Surrogate-model predictions

crystal & theory & remark & work of separation [J m-2] \\
\hline
Si(111) [Fd-3m] on top of SrCN₂(11-20) [R-3m] & ML-r²SCAN+rVV10 & - & 1.39 \\
Fm-3m Pt(100) on Fm-3m CdO(100) & ML-r²SCAN+rVV10 & this method failed a lab check: work of separation & 1.66 \\
R-3m HgIn(01-12) on R-3m BaSiF6(11-20) & ML-r²SCAN+rVV10 & this method failed a lab check: work of separation & 0.26 \\
AgCl(100) [Fm-3m] on top of Er₂O₂Se(01-11) [P-3m1] & ML-r²SCAN+rVV10 & - & 0.83 \\
CdP₂(100) [Pna2₁] on top of NaF(100) [Fm-3m] & ML-r²SCAN+rVV10 & - & 0.29 \\
NbTe₄(100) [P4/mcc] on top of VB(010) [Cmcm] & ML-r²SCAN+rVV10 & - & 2.34 \\
Mg(0001) on ScB2(10−11) (aluminium diboride structure) & ML-r²SCAN+rVV10 & this method has passed no lab check, and failed one on pairs that react & 1.77 \\
Be(0001) on top of TiAl-terminated Ti₃AlC(001) (antiperovskite type) & ML-r²SCAN+rVV10 & this method has passed no lab check, and failed one on pairs that react & 2.84 \\
ErMg(100) [Pm-3m] on top of Rb₂HgO₂(001) [I4/mmm] & ML-r²SCAN+rVV10 & this method failed a lab check: work of separation & 1.07 \\
BaMoO₃(100) [Pm-3m] on top of IrO₂(110) [P4₂/mnm] & ML-r²SCAN+rVV10 & - & 2.27 \\
MgBr₂(0001) [P-3m1] on top of Ca₃SiO(110) [Pnma] & ML-r²SCAN+rVV10 & - & 0.28 \\
PtAl(111) [P2₁3] on top of CeO₂(111) [Fm-3m] & ML-r²SCAN+rVV10 & this method failed a lab check: work of separation & 1.79 \\
NbIr(101) [P4/mmm] on top of LaInO₃(110) [Pnma] & ML-r²SCAN+rVV10 & this method failed a lab check: work of separation & 2.8 \\
CaAg(111) [Cmcm] on top of LiPd(10-10) [P-6m2] & ML-r²SCAN+rVV10 & - & 2.42 \\
CoPt(001) [P4/mmm] on top of CaWO₄(001) [I4₁/a] & ML-r²SCAN+rVV10 & this method failed a lab check: work of separation & 1.42 \\
Im-3 CoSb3(110) on R-3m RbNdS2(10-14) & ML-r²SCAN+rVV10 & - & 0.74 \\
FePt(001) [P4/mmm] on top of Po(100) [Pm-3m] & ML-r²SCAN+rVV10 & - & 2.5 \\
MgAu(110) [Pm-3m] on top of Rh(110) [Fm-3m] & ML-r²SCAN+rVV10 & - & 3.36 \\
WC(10-10) [P-6m2] on top of ZnTe(110) [F-43m] & ML-r²SCAN+rVV10 & this method failed a lab check: work of separation & 1 \\
Nb₃B₂(100) [P4/mbm] on top of AuSn(10-10) [P6₃/mmc] & ML-r²SCAN+rVV10 & - & 2.78 \\
VNi₃(101) [I4/mmm] on top of YNbO₄(010) [C2/c] & ML-r²SCAN+rVV10 & this method failed a lab check: work of separation & 1.81 \\
ZrRu(100) [Pm-3m] on top of SrPd₅(10-10) [P6/mmm] & ML-r²SCAN+rVV10 & - & 4.68 \\
RbTbSe₂(0001) [R-3m] on top of CaMg₂Sb₂(0001) [P-3m1] & ML-r²SCAN+rVV10 & - & 0.25 \\
Pm-3m PdCu3(110) on Fd-3m YRh2(100) & ML-r²SCAN+rVV10 & - & 3.32 \\
NiSi₂(110) [Fm-3m] on top of NiAs(10-11) [P6₃/mmc] & ML-r²SCAN+rVV10 & - & 2.3 \\
MgAu(111) [Pm-3m] on top of Ta(110) [Im-3m] & ML-r²SCAN+rVV10 & - & 3.17 \\
Pd₃Sn(111) [Pm-3m] on top of PbBrF(001) [P4/nmm] & ML-r²SCAN+rVV10 & this method failed a lab check: work of separation & 0.47 \\
P63mc Ru7B3(11-20) on Fm-3m Pt(110) & ML-r²SCAN+rVV10 & - & 4.46 \\
I41/amd Sn(101) on I4/mmm TiAl3(001) & ML-r²SCAN+rVV10 & - & 2.36 \\
Co(0001) [P6₃/mmc] on top of CaBr₂(110) [Pnnm] & ML-r²SCAN+rVV10 & this method failed a lab check: work of separation & 0.45 \\
I-4 Ni3P(110) on Pm-3m TiRe(110) & ML-r²SCAN+rVV10 & - & 4.32 \\
Ga₂O₃(01-12) [R-3c] on top of ZnSiN₂(010) [Pna2₁] & ML-r²SCAN+rVV10 & - & 3.4 \\